Estimated by a model fitted to DFT

Calculations on Pm-3m LaSn3(110) on Pn-3m Ag2O(110) with ML-r2SCAN+rVV10 (remark: this method failed a lab check: work of separation) yield a work of separation of 3.31 J/m².

With ML-r2SCAN+rVV10, we obtain for P63/mmc Ti(10-10) on Im-3m Fe(110) a work of separation of 5.35 J/m².

Calculations on the KNdTe<sub>2</sub>(10-14) [R-3m]/Na<sub>3</sub>OCl(110) [Pm-3m] interface with ML-r2SCAN+rVV10 yield a work of separation of 0.77 J/m².

Calculations on Pm-3m TmMg(100) on Fm-3m Ni(111) with ML-r2SCAN+rVV10 yield a work of separation of 3.63 J/m².

With ML-r2SCAN+rVV10, we obtain for I4/mmm Ba2ZrS4(001) on I-42m Zr3GeO8(001) a work of separation of 0.89 J/m².

Calculations on the Ti<sub>2</sub>AlN(0001) [P6<sub>3</sub>/mmc]/Zn<sub>2</sub>V<sub>2</sub>O<sub>7</sub>(111) [C2/m] interface with ML-r2SCAN+rVV10 (remark: this method failed a lab check: work of separation) yield a work of separation of 5.07 J/m².

Calculations on the Ta(110) [Im-3m]/CuBS<sub>2</sub>(101) [I-42d] interface with ML-r2SCAN+rVV10 (remark: this method failed a lab check: work of separation) yield a work of separation of 3.04 J/m².

With ML-r2SCAN+rVV10, we obtain for the NbRu(110) [P4/mmm]/MgB<sub>9</sub>N(10-11) [R-3m] interface (remark: this method failed a lab check: work of separation) a work of separation of 4.54 J/m².

With ML-r2SCAN+rVV10, we obtain for the Lu(10-11) [P6<sub>3</sub>/mmc]/Ni<sub>5</sub>Ge<sub>3</sub>(110) [C2] interface a work of separation of 3.8 J/m².

With ML-r2SCAN+rVV10, we obtain for the NbIr(101) [P4/mmm]/MoN(10-10) [P6<sub>3</sub>mc] interface a work of separation of 4.03 J/m².

With ML-r2SCAN+rVV10, we obtain for I41/amd WB(001) on I-42d CuGaSe2(110) (remark: this method failed a lab check: work of separation) a work of separation of 1.36 J/m².

Calculations on P-62m TaN(11-20) on Pna21 ZnCl2(010) with ML-r2SCAN+rVV10 (remark: this method failed a lab check: work of separation) yield a work of separation of 0.52 J/m².

With ML-r2SCAN+rVV10, we obtain for the Sr(0001) [P6<sub>3</sub>/mmc]/FeCo(110) [Pm-3m] interface a work of separation of 2.32 J/m².

Calculations on the ZnRh<sub>2</sub>O<sub>4</sub>(110) [Fd-3m]/TiPtSn(110) [F-43m] interface with ML-r2SCAN+rVV10 yield a work of separation of 3.97 J/m².

Calculations on the NiSi(111) [Pnma]/P(010) [Cmce] interface with ML-r2SCAN+rVV10 (remark: this method failed a lab check: work of separation) yield a work of separation of 1.66 J/m².

Calculations on the Mo<sub>3</sub>Ga(110) [Pm-3n]/LaH<sub>2</sub>(110) [Fm-3m] interface with ML-r2SCAN+rVV10 yield a work of separation of 2.56 J/m².

Calculations on the Nb<sub>5</sub>Ge<sub>3</sub>(211) [I4/mcm]/NbSb<sub>2</sub>(20-1) [C2/m] interface with ML-r2SCAN+rVV10 yield a work of separation of 2.43 J/m².

Calculations on the TaO<sub>2</sub>(100) [P4<sub>2</sub>/mnm]/Bi<sub>4</sub>Se<sub>3</sub>(0001) [R-3m] interface with ML-r2SCAN+rVV10 yield a work of separation of 0.33 J/m².

Calculations on the ScSi(010) [Cmcm]/BaPd(111) [Cmcm] interface with ML-r2SCAN+rVV10 yield a work of separation of 1.53 J/m².

Calculations on the Y<sub>3</sub>TaO<sub>7</sub>(100) [C222<sub>1</sub>]/Rb<sub>2</sub>TeCl<sub>6</sub>(110) [Fm-3m] interface with ML-r2SCAN+rVV10 yield a work of separation of 0.79 J/m².

Calculations on the SnO<sub>2</sub>(100) [P4<sub>2</sub>/mnm]/SiO<sub>2</sub>(001) [I-42d] interface with ML-r2SCAN+rVV10 yield a work of separation of 1.54 J/m².

With ML-r2SCAN+rVV10, we obtain for P6/mmm YB2(10-11) on Fm-3m Pt(111) a work of separation of 4.2 J/m².

With ML-r2SCAN+rVV10, we obtain for the Dy(0001) [P6<sub>3</sub>/mmc]/RbCl(100) [Fm-3m] interface (remark: this method failed a lab check: work of separation) a work of separation of 0.38 J/m².

Calculations on the Au(111) [Fm-3m]/CaMg<sub>2</sub>Bi<sub>2</sub>(0001) [P-3m1] interface with ML-r2SCAN+rVV10 (remark: this method failed a lab check: work of separation) yield a work of separation of 1.44 J/m².

With ML-r2SCAN+rVV10, we obtain for P63/mmc VP(10-10) on Fm-3m YSb(100) a work of separation of 1.16 J/m².

Calculations on the YPd<sub>3</sub>(100) [Pm-3m]/VN(100) [Fm-3m] interface with ML-r2SCAN+rVV10 yield a work of separation of 2.45 J/m².

With ML-r2SCAN+rVV10, we obtain for Ca(111) on Ta2Si(101) (CuAl2 structure) (remark: this method has passed no lab check, and failed one on pairs that react) a work of separation of 2.02 J/m².

Calculations on the TiRu(100) [Pm-3m]/SrNb<sub>4</sub>O<sub>6</sub>(001) [P4/mmm] interface with ML-r2SCAN+rVV10 yield a work of separation of 3.56 J/m².

Calculations on the Ag<sub>2</sub>F(01-11) [P-3m1]/Ba<sub>2</sub>PdF<sub>6</sub>(100) [Cmce] interface with ML-r2SCAN+rVV10 (remark: this method failed a lab check: work of separation) yield a work of separation of 0.86 J/m².

Calculations on the RbLuO<sub>2</sub>(0001) [R-3m]/InGaAs<sub>2</sub>(100) [P-4m2] [zincblende (110)] interface with ML-r2SCAN+rVV10 yield a work of separation of 0.38 J/m².

Calculations on the Pb(110) [Fm-3m]/LuNbO<sub>4</sub>(010) [C2/c] interface with ML-r2SCAN+rVV10 (remark: this method failed a lab check: work of separation) yield a work of separation of 0.36 J/m².

Calculations on the LaRu<sub>2</sub>(111) [Fd-3m]/Nb<sub>2</sub>O<sub>5</sub>(100) [C2/c] interface with ML-r2SCAN+rVV10 (remark: this method failed a lab check: work of separation) yield a work of separation of 2.16 J/m².